compound  theory  unrelaxed work of separation [J/m²]
Re(0001)/SnO monolayer contact  ML-r2SCAN+rVV10  1.65
Cu(111)/antimonene monolayer contact  ML-r2SCAN+rVV10  1.23
V(110)/PdS2 monolayer contact  ML-r2SCAN+rVV10  6.38
Os(0001)/Sb2Te3 monolayer contact  ML-r2SCAN+rVV10  2.02
monolayer MoS2 on Fe(110)  ML-r2SCAN+rVV10  1.63
monolayer Bi2Se3 on Nb2CS2  ML-r2SCAN+rVV10  0.27
Pd(110)/TiS3 monolayer contact  ML-r2SCAN+rVV10  1.84
Rh(100)/BiOBr monolayer contact  ML-r2SCAN+rVV10  0.76
monolayer α-In2Se3 (tetrahedral In down) on Cu(110)  ML-r2SCAN+rVV10  0.92
TaN(100)/ZrS3 monolayer contact  ML-r2SCAN+rVV10  3.92
monolayer MoTe2 on Pt(110)  ML-r2SCAN+rVV10  1.77
WSi2(110)/Sb2Te3 monolayer contact  ML-r2SCAN+rVV10  1.38
Ti3C2Cl2/WS2 monolayer contact  ML-r2SCAN+rVV10  0.29
monolayer Bi2Se3 on Ta(110)  ML-r2SCAN+rVV10  5.49
NbS2/BiOI monolayer contact  ML-r2SCAN+rVV10  0.25
monolayer phosphorene on Cr(110)  ML-r2SCAN+rVV10  5.05